# Approximate values from a learned model for real and hypothetical materials

[ML-HSE06] non-crystalline Se-Sb-As (19 at.% Sb and 12 at.% As, balance Se) (remark: a learned potential made the glass): predicted gap without tail states = 1.68 eV
[ML-r²SCAN+rVV10 with HSE06 band edges] cubic CdSe(110) covered by TaSi2(10-10), coincidence cell 2 (remark: this method failed a lab check): electron barrier = -0.08 eV
[ML-RPBE] BaRhGeH in Pbam, (100) surface: adsorption energy of O by RPBE = -0.85 eV
[ML-r2SCAN] Tb3Ti2Cd3Mo2Pt8 in R3m (remark: 4f levels left out): predicted band gap = 0.00 eV
[ML-r2SCAN] Y6MoO12 in P2_1/c, monoclinic: mean linear thermal expansion at 300 K = 8.5 ppm/K
[ML-HSE06] CoPt5Sb in P4/mmm, tetragonal: predicted band gap = 0.00 eV
[ML-r2SCAN] GdB2 on top of ZnO(000-1): interface energy = -4.69 J/m²
[ML-HSE06 + spin-orbit coupling] junction between InP0.9375As0.0625 and InAs grown on InP(110) (remark: this method failed a lab check): hole barrier from the first layer into the second = -0.59 eV
[ML-r²SCAN+rVV10] MgYGaSnO6 (230) in Pc, monoclinic: surface energy = 1.72 J/m2
[ML-r2SCAN] Ba10As2Se7 (011) in P2_1/c, monoclinic: ionization potential = 3.05 eV
[ML-r2SCAN] crystalline NbZrN2 gate on ZrO2 (remark: a learned potential made the glass; this method failed a lab check): effective work function = 3.52 eV
[ML-r2SCAN] YCr2N3 in Cm, monoclinic: resistivity at 300 K = 110 μΩ cm
[ML-r²SCAN+rVV10 with HSE06 band edges] InGaZnO4(11-20) covered by Nb2GaC(0001) (remark: this method failed a lab check): electron barrier = -0.16 eV
[ML-r²SCAN on a learned potential's paths] AcScIrO6 in P312, Ir migration by the vacancy mechanism, charge: 2, path: the easiest: migration barrier = 2.56 eV
[ML-r²SCAN+rVV10 with HSE06 band edges] tetragonal GeO2(110) covered by Ru4Si3(010) (remark: this method failed a lab check): electron barrier = 0.42 eV
[ML-r²SCAN with HSE06's shift] non-crystalline zinc aluminum silicon oxide (Zn0.46Al0.36Si0.18O1.36) (remark: a learned potential made the glass; this method failed a lab check): predicted Tauc gap = 3.88 eV